Rough figures, taken from calculations and perturbed at random.

If you need the E_b for Fermi level at the host's own trapped hole's level (energy released on pairing) for the Sr–Hf complex (Sr_La–Hf_La) in A-type La2O3 (remark: the host may rearrange around Sr_La(+1)), approximate DFT-HSE06 gives 0.3 eV.
The E_b for H_i^{-} + H_i^{-} -> (H_i–H_i)^{2-} (energy released on pairing) for the H–H complex (H_i–H_i) in wurtzite BeO (P6_3mc), according to approximate DFT-r2SCAN, is about -0.1 eV.
If approximate DFT-r2SCAN is used for migration of the B interstitial in O2 Zr1 (P2_1/c, monoclinic, q=+3), the resulting three-dimensional diffusion barrier (upper limit) is about 3.32 eV.
Based on approximate HSE06 (VASP, unrelaxed), the electron barrier height shift for In for Si in plane 1 (site 1, with 1 Ti and 4 Si as neighbours) at a contact of amorphous Ti0.50Si0.50 on Si, wide sample 10 is estimated at 0.05 eV.
Here the E_b for n-type limit, E_F = E_c (energy released on pairing) for C on N's site next to interstitial Li in wurtzite GaN (P63mc) is given by approximate DFT-HSE06 as about 0.75 eV.
Using approximate DFT-r2SCAN, we find that the lowest energy found relative to the nearest-neighbour configuration for defects 4.37 Å apart in charge state +2 for the Ti–Si complex (Ti_Al–Si_Al) in wurtzite AlN (P6_3mc) is -0.34 eV.
Note on Si(001) contacted by RuO2 (remark: this method failed its lab check): hole injection barrier with approximate r2SCAN with HSE06 band edges is 0.48 eV.
System: silicon substituted for gallium or indium at the interface between In0.5Ga0.5P and the GaAs(001) substrate (1.56·10¹⁴ at./cm²); functional: approximate DFT-r2SCAN; E(Ga site, 4th atomic layer of GaAs) − E(main interface site): about 0.13 eV.
System: a substitutional C impurity (Ge or Si site) at the Si0.5Ge0.5-on-Si(110) interface (0.6·10¹⁴ at./cm²) (remark: the alloy is an ordered stand-in); functional: approximate DFT-r2SCAN; segregation energy E_seg from the Si0.5Ge0.5 interior: about -0.19 eV.
Q: What is the approximate HSE06 + spin-orbit coupling valence band offset E_v(CdTe) − E_v(Hg0.0625Mg0.9375Te) for CdTe/Hg0.0625Mg0.9375Te on CdTe(001)? A: 0.8 eV.
Note that the approximate DFT-r2SCAN lowest energy found relative to the nearest-neighbour configuration for defects 4.74 Å apart in charge state +2 for the F–F complex (F_O–F_O) in rhombohedral LaAlO3 (R-3c) is -0.3 eV.
Entry for the Ge/Si(111) heterojunction with Cl incorporated interstitially at the interface (1.95·10¹⁴ at./cm²) (remark: another sort of site lies lower): approximate DFT-r2SCAN impurity energy in bulk germanium relative to bulk silicon = about -0.23 eV.
We consider migration of the Al interstitial in Mg1 O1 (Fm-3m, rock-salt, q=+3), for which the approximate DFT-r2SCAN three-dimensional migration energy is about 1.2 eV.
For a vertical PtS2/WSe2 heterostructure of monolayers, the conduction band offset E_c(PtS2) − E_c(WSe2) expected from approximate r2SCAN+rVV10 with HSE06 band edges is -0.6 eV.
For a system consisting of the Ta–C complex (Ta_Zr–C_O) in monoclinic ZrO2 (P2_1/c) (remark: at or just beyond a band edge in HSE06), the approximate DFT-HSE06 double acceptor level (-/2-) below E_c is -0.09 eV.
Result for a vertical WTeSe/MoS2 heterostructure of monolayers (remark: this method failed a lab check: barrier for holes), approximate r2SCAN+rVV10 with HSE06 band edges level, valence band offset E_v(MoS2) − E_v(WTeSe): about -0.72 eV.
The energy of segregation from the silicon interior to the interface obtained with approximate DFT-HSE06 for the O interstitial at the interface between the Si layer and the underlying Si0.75Ge0.25(001) (1.66·10¹⁴ at./cm²) (remark: the alloy is an ordered stand-in; a nearly equal site gives another shift) is -0.07 eV.
Within the approximate DFT-r2SCAN approximation, the E_bind of the vacancy-impurity complex (attractive if > 0) for Zn migration by the vacancy mechanism in Pt (Fm-3m, fcc, on Pt's site, paired with a vacancy of Pt) takes the value -0.03 eV.
